ML-r²SCAN+rVV10 shifted to the HSE06 gap gives C₆H₈TlS₄O₃ (P-1) a long-wavelength refractive index of 2.0.
ML-DFT (r2SCAN) predicts that Y₃NiAu₄ (P321) has a K/G of 3.8.
ML-DFT (r2SCAN) gives ScF₃ (P-3c1) (at 300 K) a specific-heat-weighted anharmonic phonon linewidth in percent of frequency of 4.9.
ML-DFT (r2SCAN) gives Ta₄Fe₇Co₇Ge₁₅ (Amm2) a transverse sound velocity of 3.0 km/s.
ML-DFT (r2SCAN) predicts that LaSiNiGa (F-43m) has a spin polarization P of the electric current of 13 %.
ML-r²SCAN+rVV10 gives Pd(001) on LaInO3(100) (orthorhombic perovskite structure) (remark: this method failed a lab check) a θ_c of 102 deg.
ML-DFT (r2SCAN) predicts that TiRu₃B (Pm-3m) has a largest phonon DOS gap of 205 cm-1.
ML-r²SCAN shifted to the HSE06 gap predicts that Mg4SnSi (R-3m) has a refractive index at 589 nm for light polarized along c of 5.0.
ML-DFT (r2SCAN) predicts that SrCa₂Cu₆Ge₆ (P6/mmm) has a specific isochoric heat capacity c_v at T = 298 K of 0.37 J g⁻¹ K⁻¹.
ML-DFT (r2SCAN) predicts that Ba₂Nb₃AlNi₇ (P4/mmm) has an elastic modulus c13 of 53 GPa.
ML-DFT (r2SCAN) gives GdAl2Si2 (P-3m1) a Debye temperature (Θ_D) of 393 K.
ML-DFT (r2SCAN) gives Ba₂MgNb₄Sn₃ (P-4m2) an elastic modulus c66 of 38 GPa.
ML-r²SCAN+U shifted to the HSE06 gap gives LiMn₂CdWF₁₅ (P4₃) an estimated absorption onset relative to the band gap of 0.12 eV.
ML-r²SCAN+U and HSE06 predicts that GdAl₂Cr₃B₂O₁₂ (P1) has an ionic permittivity of 7.
ML-DFT (r2SCAN) gives Sc₅Cu₉Si₇ (P-6) a R(450 nm) of 50 %.
ML-DFT (r2SCAN) gives CaLa₂Pd₃ (P4/mmm) a Q_LSP (−ε′/ε″) at 633 nm of 0.1.